Estimates, from a fitted model

# ML-estimated phononic thermal conductivity [W/(m K)]
TlO: 2.51
Ho2.99Er0.01Mg0.5SiS7: 1.35
SrCdBi$_{2}$ (I4/mmm): 0.99
TeRhO$_{2}$: 18.7
AlGeTe3: 1.52
LuAuSb: 2.71
YAs$_{2}$Au: 2.59
Ag$_{3}$SnAs$_{7}$: 0.92
Tb0.8544Y0.0356Fe4Sb12.02: 1.20
SrCa$_{2}$Bi$_{2}$: 1.86
Ba$_{0.92}$Fe$_{4}$Sb$_{11.3176}$Ir$_{0.7224}$: 1.66
Cu$_{0.01}$Sb$_{0.16}$Bi$_{1.84}$S$_{3}$ (Pnma): 0.87
Ba(CoAs3)4: 5.8
RbSrSb: 1.04
MnInP: 4.20
CoPPd (P4/nmm): 5.8
Ce$_{0.91}$Fe$_{4}$Sb$_{11.87}$N$_{0.1}$: 1.52
YCd$_{2}$C$_{2}$: 6.4
CaBe$_{2}$Sb$_{2}$ (P$\bar{3}$m1): 7.5
ZnK2GeTe4: 0.63
LaAg$_{0.25}$Au$_{0.75}$Sb$_{2}$: 1.69
BaIn$_{3.2}$Al$_{0.8}$Se$_{7}$: 0.90
NdMnSb: 3.27
Ta$_{0.648}$Os$_{0.162}$CoSb: 2.61
Cd0.25Hg0.75Te: 0.76
Sm0.8Eu0.2PO4: 3.71
NdCd$_{2}$Sb$_{2}$: 1.86
GeSb: 5.5
BaSrZn$_{2}$Si$_{2}$: 2.91
SnMoRh: 4.67
AgGaSe$_{3}$Zn (F$\bar{4}$3m): 1.49
YbZn$_{2}$S$_{2}$: 3.50